Predictions of a model fitted to DFT for materials that may not exist (not simulated directly)

[ML-r2SCAN with HSE06 band edges] CsInSb4 (Fdd2), Sb vacancy (remark: further charges may be stable): (0/−) thermodynamic transition level above the valence band edge = 0.41 eV